Within ML-r²SCAN with HSE06's shift, amorphous Mg0.54Si0.24Bi0.22O1.35 (remark: a learned potential made the glass; this method failed a lab check) is found to have a predicted optical gap E_opt from Tauc extrapolation of 4.13 eV. Within ML-r²SCAN with HSE06's shift, amorphous Si0.56Ta0.44O2.22 (remark: a learned potential made the glass; this method failed a lab check) is found to have a predicted optical gap E_opt from Tauc extrapolation of 5.15 eV. non-crystalline (La₂O₃)₀.₆₄(B₂O₃)₀.₁₀₈(WO₃)₀.₁₉₈(P₂O₅)₀.₀₅₄ was studied in ML-r²SCAN with HSE06's shift (remark: a learned potential made the glass; this method failed a lab check), where its predicted optical gap E_opt from Tauc extrapolation equals 4.58 eV. Within ML-r²SCAN with HSE06's shift, amorphous Zr35La32Zn17Mg16 oxide (remark: a learned potential made the glass; this method failed a lab check) is found to have a predicted optical gap E_opt from Tauc extrapolation of 5.06 eV. Within ML-r²SCAN with HSE06's shift, amorphous Te0.67Se0.23In0.1 (remark: a learned potential made the glass; this method failed a lab check) is found to have a predicted optical gap E_opt from Tauc extrapolation of 0.62 eV. amorphous aluminum yttrium hafnium oxynitride (Al0.48Y0.32Hf0.2O0.734N0.577) was studied in ML-r²SCAN with HSE06's shift (remark: a learned potential made the glass; this method failed a lab check), where its predicted optical gap E_opt from Tauc extrapolation equals 3.83 eV. amorphous Al60Zr38Hf2 oxide was studied in ML-r²SCAN with HSE06's shift (remark: a learned potential made the glass; this method failed a lab check), where its predicted optical gap E_opt from Tauc extrapolation equals 5.45 eV. amorphous Si15Sb5As4Se76 was studied in ML-r²SCAN with HSE06's shift (remark: a learned potential made the glass; this method failed a lab check), where its predicted optical gap E_opt from Tauc extrapolation equals 1.66 eV. Within ML-r²SCAN with HSE06's shift, amorphous Si74Li26 oxide (remark: a learned potential made the glass; this method failed a lab check) is found to have a predicted optical gap E_opt from Tauc extrapolation of 7.02 eV. Within ML-r²SCAN with HSE06's shift, amorphous Se0.79Te0.11As0.1 (remark: a learned potential made the glass; this method failed a lab check) is found to have a predicted optical gap E_opt from Tauc extrapolation of 1.20 eV. Within ML-r²SCAN with HSE06's shift, non-crystalline (HfO₂)₀.₄₂₇(Al₂O₃)₀.₂₂(SiO₂)₀.₃₅₄ (remark: a learned potential made the glass; this method failed a lab check) is found to have a predicted optical gap E_opt from Tauc extrapolation of 5.95 eV. Within ML-r²SCAN with HSE06's shift, amorphous Si0.65Ca0.35O1.65 (remark: a learned potential made the glass; this method failed a lab check) is found to have a predicted optical gap E_opt from Tauc extrapolation of 6.53 eV. amorphous N71Y29 oxynitride with 8% N was studied in ML-r²SCAN with HSE06's shift (remark: a learned potential made the glass; this method failed a lab check), where its predicted optical gap E_opt from Tauc extrapolation equals 4.31 eV. Within ML-r²SCAN with HSE06's shift, amorphous Ca0.4Ba0.36Hf0.24O1.24 (remark: a learned potential made the glass; this method failed a lab check) is found to have a predicted optical gap E_opt from Tauc extrapolation of 4.62 eV. Within ML-r²SCAN with HSE06's shift, amorphous zirconium aluminum oxynitride (Zr0.7Al0.3O1.345N0.336) (remark: a learned potential made the glass; this method failed a lab check) is found to have a predicted optical gap E_opt from Tauc extrapolation of 3.82 eV. amorphous Zn0.67Y0.22W0.11O1.33 was studied in ML-r²SCAN with HSE06's shift (remark: a learned potential made the glass; this method failed a lab check), where its predicted optical gap E_opt from Tauc extrapolation equals 3.56 eV. amorphous lanthanum hafnium aluminum oxynitride (La0.41Hf0.35Al0.24O0.214N0.974) was studied in ML-r²SCAN with HSE06's shift (remark: a learned potential made the glass; this method failed a lab check), where its predicted optical gap E_opt from Tauc extrapolation equals 2.94 eV. Within ML-r²SCAN with HSE06's shift, amorphous Te0.62Sb0.28As0.06Ge0.04 (remark: a learned potential made the glass; this method failed a lab check) is found to have a predicted optical gap E_opt from Tauc extrapolation of 0.62 eV. Within ML-r²SCAN with HSE06's shift, amorphous Hf0.43La0.33Ta0.24O1.96 (remark: a learned potential made the glass; this method failed a lab check) is found to have a predicted optical gap E_opt from Tauc extrapolation of 5.14 eV. amorphous Y39Zr35Hf26 oxynitride with 9% N was studied in ML-r²SCAN with HSE06's shift (remark: a learned potential made the glass; this method failed a lab check), where its predicted optical gap E_opt from Tauc extrapolation equals 4.16 eV. Within ML-r²SCAN with HSE06's shift, amorphous Zr0.38Sc0.26Ta0.19Al0.17O1.88 (remark: a learned potential made the glass; this method failed a lab check) is found to have a predicted optical gap E_opt from Tauc extrapolation of 5.03 eV. Within ML-r²SCAN with HSE06's shift, amorphous Si51Ca24B16Al9 oxide (remark: a learned potential made the glass; this method failed a lab check) is found to have a predicted optical gap E_opt from Tauc extrapolation of 6.80 eV. Within ML-r²SCAN with HSE06's shift, amorphous Al0.83Li0.17Ox (remark: a learned potential made the glass; this method failed a lab check) is found to have a predicted optical gap E_opt from Tauc extrapolation of 5.55 eV. amorphous Al0.45Zr0.3Nb0.25O1.9 was studied in ML-r²SCAN with HSE06's shift (remark: a learned potential made the glass; this method failed a lab check), where its predicted optical gap E_opt from Tauc extrapolation equals 4.46 eV.